Estimated by a model fitted to DFT

ML-r2SCAN+rVV10 run on MgAg(110) on a KBr(110) substrate (remark: this method failed a lab check: work of separation) finished: interface separation energy = 0.4 J m⁻²
ML-r2SCAN+rVV10 run on Dy(10-10) on a Nb3Sn(100) substrate finished: interface separation energy = 2.9 J m⁻²
ML-r2SCAN+rVV10 run on MgAg(100) on a FeRh(100) substrate finished: interface separation energy = 2.9 J m⁻²
ML-r2SCAN+rVV10 run on HfRu(111) on a CaMg2Sb2(0001) substrate (remark: this method failed a lab check: work of separation) finished: interface separation energy = 3 J m⁻²
ML-r2SCAN+rVV10 run on HoMg(100) on a Cr5B3(001) substrate finished: interface separation energy = 4.3 J m⁻²
ML-r2SCAN+rVV10 run on NbPd3(001) on a hexagonal BN(0001) substrate (remark: this method failed a lab check: work of separation) finished: interface separation energy = 0.7 J m⁻²
ML-r2SCAN+rVV10 run on TbMg(100) on a BiOBr(001) substrate (remark: this method failed a lab check: work of separation) finished: interface separation energy = 1.7 J m⁻²
ML-r2SCAN+rVV10 run on Ru2Si(010) on a NiSb2(010) substrate finished: interface separation energy = 2.3 J m⁻²
ML-r2SCAN+rVV10 run on Cmcm YGe3(010) on P-3m1 PtSe2(0001) finished: interface separation energy = 1.9 J m⁻²
ML-r2SCAN+rVV10 run on Pm-3m Pd3Sn(110) on P63/mmc Co(10-10) finished: interface separation energy = 3.5 J m⁻²
ML-r2SCAN+rVV10 run on Mo(110) on LiCl(110) (rock salt structure) (remark: this method failed a lab check: a work of adhesion's change between two substrates) finished: work of interfacial separation per unit area = 0.8 J m⁻²
ML-r2SCAN+rVV10 run on Ni3Si(110) on a ZrSi2(021) substrate finished: interface separation energy = 4.3 J m⁻²
ML-r2SCAN+rVV10 run on W(110) on TiO2-ended SrTiO3(001) (cubic perovskite structure) (remark: this method failed a lab check: a work of adhesion's change between two substrates) finished: work of interfacial separation per unit area = 2.1 J m⁻²
ML-r2SCAN+rVV10 run on Fd-3m CoCr2O4(100) on P63mc InN(11-20) finished: interface separation energy = 2.9 J m⁻²
ML-r2SCAN+rVV10 run on I4/mcm V5Si3(101) on P63/mmc Nb4AlC3(0001) finished: interface separation energy = 4.5 J m⁻²
ML-r2SCAN+rVV10 run on Zr5Te4(100) on a HfH2(112) substrate finished: interface separation energy = 0.8 J m⁻²
ML-r2SCAN+rVV10 run on Pd2Si(10-10) on a MgSe2(110) substrate (remark: this method failed a lab check: work of separation) finished: interface separation energy = 1.7 J m⁻²
ML-r2SCAN+rVV10 run on Ag2F(10-10) on a SiSe2(010) substrate (remark: this method failed a lab check: work of separation) finished: interface separation energy = 0.4 J m⁻²
ML-r2SCAN+rVV10 run on TiO(001) on a CaMg2Bi2(0001) substrate (remark: this method failed a lab check: work of separation) finished: interface separation energy = 1.2 J m⁻²
ML-r2SCAN+rVV10 run on VIr3(111) on an YMg(100) substrate finished: interface separation energy = 3.8 J m⁻²
ML-r2SCAN+rVV10 run on P-3m1 Ag2F(01-11) on R-3m RbSmSe2(10-14) (remark: this method failed a lab check: work of separation) finished: interface separation energy = 0.9 J m⁻²
ML-r2SCAN+rVV10 run on Mo2B(211) on a HfSi(110) substrate finished: interface separation energy = 3.6 J m⁻²
ML-r2SCAN+rVV10 run on Na2O(111) on a Tb2O2Te(101) substrate finished: interface separation energy = 1.1 J m⁻²
ML-r2SCAN+rVV10 run on P42/nmc Nb4O5(100) on Cmcm MgTi2O5(001) (remark: this method failed a lab check: work of separation) finished: interface separation energy = 2.6 J m⁻²
ML-r2SCAN+rVV10 run on Fm-3m Ca(110) on I4/mmm Y2BiO2(101) finished: interface separation energy = 1.9 J m⁻²
ML-r2SCAN+rVV10 run on Pm-3m TmIn3(100) on F-43m SiC(100) (remark: this method failed a lab check: work of separation) finished: interface separation energy = 3.7 J m⁻²
ML-r2SCAN+rVV10 run on LiTl(110) on a ZrOS(110) substrate (remark: this method failed a lab check: work of separation) finished: interface separation energy = 1.1 J m⁻²
ML-r2SCAN+rVV10 run on ScAlO3(100) on a SiO2(001) (P41212) substrate finished: interface separation energy = 2.6 J m⁻²
ML-r2SCAN+rVV10 run on Sn(100) on a SrSnO3(010) substrate (remark: this method failed a lab check: work of separation) finished: interface separation energy = 1.1 J m⁻²
ML-r2SCAN+rVV10 run on Pa-3 PtP2(110) on Cmcm InI(010) finished: interface separation energy = 0.8 J m⁻²
ML-r2SCAN+rVV10 run on Pt2Si(101) on a V2C(111) substrate finished: interface separation energy = 3.6 J m⁻²
ML-r2SCAN+rVV10 run on I4/mmm BaO2(001) on I-4 Cu2ZnSnS4(100) finished: interface separation energy = 0.3 J m⁻²